Surrogate-model predictions

ML-predicted HSE06 hybrid DFT predicts that a calcium–iron defect pair (Ca_Zr–Fe_Zr) in monoclinic zirconium oxide has a binding energy (positive if they attract) (between neutral defects) of 0.73 eV. ML-predicted HSE06 hybrid DFT gives a tungsten–zirconium defect pair (W_Ca–Zr_Ca) in calcium difluoride (CaF₂) in Fm3̄m a binding energy (positive if they attract) (Fermi level at the conduction band's bottom) of 0.98 eV. ML-HSE06 hybrid DFT gives a silver–titanium defect pair (Ag_Zr–Ti_Hf) in ordered Hf₀.₅Zr₀.₅O₂ in Pc (ordered arrangement of the alloy atoms) a binding energy (positive if they attract) (Ag_Zr(0) + Ti_Hf(0) → Ag_Zr–Ti_Hf(0)) of 0.38 eV. estimated HSE06 hybrid DFT gives a gallium–gallium defect pair (Ga_B–Ga_B) in h-boron nitride in P6₃/mmc a binding energy (positive if they attract) (Ga_B(-1) + Ga_B(-1) → Ga_B–Ga_B(-2)) of 0.28 eV. ML-predicted HSE06 hybrid DFT predicts that a magnesium–sodium defect pair (Mg_Ti–Naᵢ) in rutile titania has a binding energy (positive if they attract) (Mg_Ti(0) + Na_i(+1) → Mg_Ti–Na_i(+1)) of 0.24 eV. ML-predicted HSE06 hybrid DFT predicts that a gallium–manganese defect pair (Ga_Si–Mnᵢ) in β-trisilicon tetranitride has a binding energy (positive if they attract) (Fermi level at the valence band's top) of 1.59 eV. estimated HSE06 hybrid DFT gives a nickel–rhenium defect pair (Ni_Al–Re_Al) in α-aluminium oxide in R3̄c a binding energy (positive if they attract) (Fermi level at mid-gap) of 0.75 eV. ML-estimated HSE06 hybrid DFT predicts that a vacancy–fluorine defect pair (V_Mg–Fᵢ) in magnesia (MgO) has a binding energy (positive if they attract) (v_Mg(-1) + F_i(0) → v_Mg–F_i(-1)) of 2.58 eV. estimated HSE06 hybrid DFT gives a fluorine–nitrogen defect pair (Fᵢ–Nᵢ) in tungstenite (tungsten disulphide) in P6₃/mmc a binding energy (positive if they attract) (F_i(-1) + N_i(-1) → F_i–N_i(-2)) of -0.05 eV. ML-HSE06 hybrid DFT gives a selenium–vacancy defect pair (Se_O–V_Hf) in ferroelectric orthorhombic hafnium dioxide a binding energy (positive if they attract) (Fermi level at the host's own trapped hole's level) of 6.19 eV. estimated HSE06 hybrid DFT predicts that interstitial F next to interstitial H in C in Fd-3m has a binding energy (positive if they attract) (between neutral defects) of 4.17 eV. estimated HSE06 hybrid DFT gives a nickel–silicon defect pair (Ni_Ga–Si_Ga) in gallium(III) nitride (GaN) a binding energy (positive if they attract) (Fermi level at the valence band's top) of -0.14 eV.